{"compound": "strontium silicon lanthanum oxynitride glass (Sr0.41Si0.38La0.21O0.789N0.464)", "method": "ML-DFT (r2SCAN)", "remark": "a learned potential made the glass", "estimated band gap including tail states [eV]": 2.55}
{"compound": "K2MnP2Sb6 (001)", "space_group": "P21/c", "system": "from the bulk band edges", "method": "ML-hybrid DFT (HSE06)", "E_vac − E_VBM [eV]": 3.64}
{"compound": "Sr4Ga4Co2Si", "space_group": "P21/m", "method": "ML-DFT (r2SCAN)", "enthalpy of formation [eV per atom]": -0.35}
{"compound": "YB2 on ZnO(10-10)", "method": "ML-r²SCAN with HSE06 band edges", "remark": "this method failed a lab check", "n-type Schottky barrier [eV]": -0.19}
{"compound": "Pt3La on amorphous HfO2 with 7 O/nm² between them", "method": "ML-DFT (r2SCAN)", "remark": "a learned potential made the glass", "unrelaxed work of separation [J m⁻²]": 3.28}
{"compound": "Be4As2S (101)", "space_group": "P42/nmc", "method": "ML-r²SCAN+rVV10", "surface energy [J m⁻²]": 0.73}
{"compound": "Cu", "space_group": "P63/mmc", "system": "dilute Mn solute", "method": "ML-DFT (r2SCAN)", "impurity solution energy relative to its pure element [eV]": 0.17}
{"compound": "Mn3Al8Hg", "space_group": "P-6", "method": "ML-DFT (r2SCAN)", "enthalpy of formation [eV per atom]": -0.13}